Calculated results with some random noise added

According to approximate HSE06, Al on Si's site next to Cl on C's site in 4H-SiC (P63mc) has a transition level above valence band (+1/0) of 2.54 eV.

According to approximate HSE06, Sn on the Si site next to a F_i interstitial in α-quartz SiO2 (P3221) (remark: Sn_Si–F_i(+1) can rearrange into a lower defect; Sn_Si–F_i can rearrange into a lower defect; the host may rearrange around Sn_Si–F_i(+1)) has a thermodynamic charge transition level (+1/0) from the valence band of 1.74 eV.

According to approximate HSE06, a complex of the V_O defect and Si on the Hf sublattice at nearest-neighbour separation in ferroelectric orthorhombic HfO2 has a transition level above valence band (+1/0) of 4.28 eV.

At the approximate HSE06 level, Ti occupying one Hf site paired with an extra H atom between lattice sites at nearest-neighbour distance in hafnon, HfSiO4 shows a ε(-2/-3) referenced to the valence band edge of 6.89 eV.

At the approximate HSE06 level, La on Al's site next to Ti on Al's site in α-Al2O3 (R-3c) shows a ε(+1/0) referenced to the valence band edge of 4 eV.

According to approximate HSE06, the N_O-H_i complex in cubic Y2O3 (Ia-3) has a position of the 0/-2 level above the VBM of 4.13 eV.

At the approximate HSE06 level, Li replacing an Al atom in wurtzite AlN (P63mc) shows a position of the +1/0 level above the VBM of 0.56 eV.